# Surrogate-model predictions for real and hypothetical materials (not first-principles results)

With ML-r2SCAN, we obtain for Ag8 Dy3 In1 Pt12 Zn2 (No. 7) (remark: 4f levels left out) an estimated VBM–CBM gap of 0.00 eV.
Calculations on the (130) surface of RaRh4O6 (Cmcm) with ML-RPBE yield a RPBE ΔE_ads(*H) of -0.61 eV.
With ML-r2SCAN+rVV10, we obtain for amorphous Bi49Se45Ti6 oxide (remark: a learned potential made the glass) a Young's modulus of 42.3 GPa.
Calculations on cubic antiperovskite Ca3AsN (110) with ML-r2SCAN+rVV10 yield an ionization potential of 1.94 eV.
Calculations on Ac3 P3 Sc2 Se16 (No. 164) (at a temperature of 300 K) with ML-r2SCAN yield a monoisotopic lattice thermal conductivity of 0.59 W/mK.
Calculations on Au1 F8 Sb6 W3 (No. 5) with ML-r2SCAN+rVV10 yield an estimated VBM–CBM gap of 0.34 eV.
Calculations on Cl12 Cs6 I4 Pb2 Zn3 (No. 62) with ML-r2SCAN+rVV10 yield a CBM effective mass of 1.29 m₀.
Calculations on Cu1 In2 Ni1 Rh4 (No. 123) with ML-r2SCAN yield a Drude plasma energy ħΩ_p of 4.36 eV.
With ML-r2SCAN, we obtain for Ag1 Ca2 F5 Pb1 Te1 (No. 2) a G of 22.7 GPa.
Calculations on W(110) on LaGaO3(120) (orthorhombic perovskite structure) with ML-r2SCAN+rVV10 with HSE06 band edges yield an n-type SBH of 1.99 eV.
Calculations on NbN on ZnTe(110) with ML-r2SCAN yield a γ_int of 0.59 J/m2.
With ML-r2SCAN, we obtain for the (110) surface of SbCu2S2 (I4/mmm) a specific surface energy of 0.26 J/m2.